Surrogate-model predictions

1. c-indium sesquioxide, S_O-N_O complex: estimated HSE06 association energy for N_O (q = +3) + S_O (q = +2) → (N_O–S_O) (q = +5) (positive = bound) -0.35 eV
2. ordered Hf₀.₅Zr₀.₅O₂ (Pc), P_Zr-Mg_Hf complex, ordered alloy: surrogate HSE06 association energy for Mg_Hf (q = -2) + P_Zr (q = -3) → (Mg_Hf–P_Zr) (q = -5) (positive = bound) -0.42 eV
3. monoclinic hafnium dioxide (P2₁/c), Y_Hf-S_O complex: surrogate HSE06 association energy for S_O (q = +8) + Y_Hf (q = -1) → (S_O–Y_Hf) (q = +7) (positive = bound) 1.9 eV
4. wurtzite aluminium nitride, S_N-Cl_N complex: ML-HSE06 association energy for Cl_N (q = +1) + S_N (q = +1) → (Cl_N–S_N) (q = +2) (positive = bound) -0.39 eV
5. 4H-carborundum, Cᵢ-K_C complex: surrogate HSE06 association energy for K_C (q = 0) + Cᵢ (q = +1) → (K_C–Cᵢ) (q = +1) (positive = bound) 3.5 eV
6. rock-salt magnesium monoxide, vanadium interstitial paired with substitutional F on the O site: ML-HSE06 association energy for F_O (q = +1) + vanadiumᵢ (q = 0) + e⁻ → (F_O–vanadiumᵢ) (q = 0) (positive = bound) 0.77 eV
7. alpha-aluminium oxide (R-3c), Y_Al-Fe_Al complex: ML-estimated HSE06 association energy for Fe_Al (q = +1) + Y_Al (q = 0) → (Fe_Al–Y_Al) (q = +1) (positive = bound) 0.34 eV
8. diamond-cubic germanium (Fd-3m), Cuᵢ-C_Ge complex: ML-HSE06 association energy for EF at the VBM (positive = bound) 0.03 eV
9. zinc-blende gallium monoarsenide (F-43m), In_Ga-F_As complex: estimated HSE06 association energy for F_As (q = 0) + In_Ga (q = 0) → (F_As–In_Ga) (q = 0) (positive = bound) 0.62 eV
10. CuAu-type In₀.₅Ga₀.₅As, La_Ga-Ga_As complex, ordered alloy: surrogate HSE06 association energy for Ga_As (q = +1) + La_Ga (q = 0) + h⁺ → (Ga_As–La_Ga) (q = +2) (positive = bound) 0.37 eV
11. zinc-blende cadmium(II) telluride (F-43m), C_Cd-C_Cd complex: ML-predicted HSE06 association energy for C_Cd (q = +2) + C_Cd (q = +2) → (C_Cd–C_Cd) (q = +4) (positive = bound) -0.54 eV
12. rutile titanium(IV) oxide (P4₂/mnm), Te_O-Ca_Ti complex: ML-HSE06 association energy for neutral pair from neutral constituents (positive = bound) 2.35 eV